Estimates, from a fitted model

For each compound: ML-estimated polycrystalline Young's modulus [GPa]; ML-estimated enthalpy of formation from the elements [eV/atom]
Sn3TiSrRb6O9 = 42.4, -2.1
Ti0.6175Si0.0325Ta0.11V0.24C = 456, -0.8
Sc0.66Ta0.34Co2 = 198, -0.34
Ta0.36Zr0.64C = 478, -1.0
Pd4Ni5V2 = 214, -0.14
PdVSe = 99, -0.58
Rh17Si4 = 264, -0.36
Y0.06Zr0.94O1.971 (P42/nmc) = 207, -3.8
scandium bromide (ScBr3) = 25.9, -2.0
Ti0.6W0.4C = 521, -0.69
Cu3Rh5 = 224, 0.03
Li2Gd6Nb2O15 = 159, -3.4
NiCoV = 237, -0.15
Li0.8Na0.2FeO2 = 168, -1.9
Nb2HfO7 = 191, -3.1
Ti0.34Nb0.66C = 504, -0.8